Q: What does ML-r²SCAN+rVV10 give for a-Ti–Zr–Ba–O–N (30.1 at.% Ti, 3.2 at.% Zr, 2.1 at.% Ba, 56.2 at.% O and 8.4 at.% N) (remark: a learned potential made the glass)?
A: The density is 4.31 g/cm³.

Q: What does ML-r²SCAN+rVV10 give for a-Nb–Si–O–N (22.1 at.% Nb, 13.5 at.% Si, 29 at.% O and 35.4 at.% N) (remark: a learned potential made the glass)?
A: The density is 4.44 g/cm³.

Task: estimate the ML-r²SCAN+rVV10 result for a-SbSeS (atomic ratio Sb:Se:S = 5:80:15) (remark: a learned potential made the glass).
Answer: density 4.01 g/cm³

Task: estimate the ML-r²SCAN+rVV10 result for a-Ta–Si–Ti–O (15.4 at.% Ta, 10.5 at.% Si, 4.9 at.% Ti and 69.2 at.% O) (remark: a learned potential made the glass).
Answer: density 5.24 g/cm³

Task: estimate the ML-r²SCAN+rVV10 result for a-Hf–Al–Sr–O (16.2 at.% Hf, 13.1 at.% Al, 9.3 at.% Sr and 61.4 at.% O) (remark: a learned potential made the glass).
Answer: density 6.23 g/cm³

Task: estimate the ML-r²SCAN+rVV10 result for a-GeSiSeS (atomic ratio Ge:Si:Se:S = 7:14:74:5) (remark: a learned potential made the glass).
Answer: density 3.69 g/cm³

Task: estimate the ML-r²SCAN+rVV10 result for a-Te–Nb–O (20.1 at.% Te, 11.3 at.% Nb and 68.6 at.% O) (remark: a learned potential made the glass).
Answer: density 5.16 g/cm³

Task: estimate the ML-DFT (r2SCAN) result for CoTaSi amorphous alloy (atomic ratio Co:Ta:Si = 66:14:20) (remark: a learned potential made the glass).
Answer: density 9.83 g/cm³

Task: estimate the ML-r²SCAN+rVV10 result for a-Hf–Nb–O–N (25.2 at.% Hf, 11.3 at.% Nb, 33 at.% O and 30.5 at.% N) (remark: a learned potential made the glass).
Answer: density 8.55 g/cm³

Task: estimate the ML-r²SCAN+rVV10 result for a-Zr–Sr–Si–Al–O–N (12.6 at.% Zr, 11 at.% Sr, 10.3 at.% Si, 5.5 at.% Al, 51.5 at.% O and 9.1 at.% N) (remark: a learned potential made the glass).
Answer: density 4.14 g/cm³

Q: What does ML-r²SCAN+rVV10 give for a-SiSbSe (atomic ratio Si:Sb:Se = 36:15:49) (remark: a learned potential made the glass)?
A: The density is 3.77 g/cm³.

Q: What does ML-r²SCAN+rVV10 give for a-GaSiSe (atomic ratio Ga:Si:Se = 16:9:75) (remark: a learned potential made the glass)?
A: The density is 4.16 g/cm³.

Task: estimate the ML-r²SCAN+rVV10 result for amorphous B41La33Ti26 oxynitride with 42% N (remark: a learned potential made the glass).
Answer: density 4.58 g/cm³

Q: What does ML-r²SCAN+rVV10 give for a-GeTeS (atomic ratio Ge:Te:S = 62:12:26) (remark: a learned potential made the glass)?
A: The density is 4.56 g/cm³.

Task: estimate the ML-r²SCAN+rVV10 result for InGe amorphous alloy (atomic ratio In:Ge = 66:34) (remark: a learned potential made the glass).
Answer: density 6.48 g/cm³

Task: estimate the ML-r²SCAN+rVV10 result for amorphous Si51Al49 oxynitride with 34% N (remark: a learned potential made the glass).
Answer: density 2.90 g/cm³

Task: estimate the ML-r²SCAN+rVV10 result for a-SnSbTe (atomic ratio Sn:Sb:Te = 12:67:21) (remark: a learned potential made the glass).
Answer: density 6.22 g/cm³

Q: What does ML-r²SCAN+rVV10 give for a-K–La–W–O (29.6 at.% K, 9.4 at.% La, 8 at.% W and 52.9 at.% O) (remark: a learned potential made the glass)?
A: The density is 4.55 g/cm³.

Q: What does ML-r²SCAN+rVV10 give for a-Si–Zr–O–N (31.8 at.% Si, 5.6 at.% Zr, 38.2 at.% O and 24.4 at.% N) (remark: a learned potential made the glass)?
A: The density is 3.07 g/cm³.

Q: What does ML-r²SCAN+rVV10 give for a-Si–Zr–O (22 at.% Si, 11.3 at.% Zr and 66.7 at.% O) (remark: a learned potential made the glass)?
A: The density is 3.18 g/cm³.

Task: estimate the ML-r²SCAN+rVV10 result for a-Si–La–Ti–O (16.3 at.% Si, 12.8 at.% La, 6.4 at.% Ti and 64.5 at.% O) (remark: a learned potential made the glass).
Answer: density 4.28 g/cm³

Task: estimate the ML-r²SCAN+rVV10 result for amorphous Al63Pt37 oxynitride with 25% N (remark: a learned potential made the glass).
Answer: density 5.93 g/cm³

Task: estimate the ML-r²SCAN+rVV10 result for a-Y–Sc–Zr–Hf–O–N (29.6 at.% Y, 9.9 at.% Sc, 4.2 at.% Zr, 3.3 at.% Hf, 10.6 at.% O and 42.4 at.% N) (remark: a learned potential made the glass).
Answer: density 5.23 g/cm³

Task: estimate the ML-r²SCAN+rVV10 result for a-Sn–In–Hf–O (18.8 at.% Sn, 12.8 at.% In, 3.9 at.% Hf and 64.5 at.% O) (remark: a learned potential made the glass).
Answer: density 7.02 g/cm³